Estimates, from a fitted model

For each compound: ML-estimated Debye temperature [kelvins]; ML-estimated formation enthalpy [eV atom⁻¹]; ML-estimated bulk modulus [GPa]
RbFe2Se2: 196 -0.69 32.6
BGeNNi: 496 -0.33 166
EuZn2: 198 -0.34 43.0
LaN2Ge2: 387 -0.76 97
ErPtYb: 168 -1.00 86
As₂Co₂Cs (No. 139): 246 -0.41 46.4
WO₁.₃₉F₁.₆₁: 299 -2.33 82
Rb2Ru2Sb2O: 175 -0.68 32.9
Pt₀.₇₁Rh₀.₂₉ (No. 225): 295 0.02 269
InLi₂Pb (No. 216): 173 -0.35 35.0
Cu₂Ge₂Y: 366 -0.54 101
Co₂Sn₄Sr₅: 217 -0.54 42.3
Ba₀.₉₂Sb₄.₁Ni₄Sn₇.₉: 263 -0.33 83
FeGe₃Pr: 302 -0.52 94
Ba₀.₈₉Ir₄P₉.₆Tl₂.₄: 309 -0.59 134
Rh₃Sb₁₄: 235 -0.23 80